However they are worded, all statements below give machine-learned estimates of the named method's results, not calculations or measurements. Some random noise has been added.

Here the relaxed interfacial work of separation for Pt3Sn(111) bonded to TiC(001) (rock salt structure) with 1.1e15 S atoms per square centimetre in between (remark: not checked against measurements) is given by ML-estimated r2SCAN as 0.4 J/m².
Turning to TiAl(101) bonded to anti-rutile-type Ti2N(101) with B at 2.6 atoms per nm² in between (remark: this method has passed no lab check, and failed one on pairs that react), the ML-estimated r2SCAN+rVV10 relaxed separation work amounts to about 3.62 J/m².
Evaluating the interfacial work of separation (both surfaces relaxed, impurity retained by the one that binds it more strongly) for Al(111) on MgB-ended MgB2(10-14) (aluminium diboride structure) with 10.7 atoms of H per square nanometre trapped beneath the film (remark: this method has passed no lab check, and failed one on pairs that react) with ML-estimated r2SCAN+rVV10 gives 1.3 J/m².
The entry for the Ag(111)/C40-type VSi2(11-21) boundary decorated with H at 7.6 atoms per nm² (remark: not checked against measurements) records the ML-estimated r2SCAN relaxed work of separation as about 1.4 J/m2.
The work of separation (relaxed, with the impurity staying on whichever surface gives the lower energy) for the Cu(111)/Fe2P-type Pd2Si(0001) interface with 4.2e14 atoms/cm² of O (remark: not checked against measurements), according to ML-estimated r2SCAN, is 1.86 J/m2.
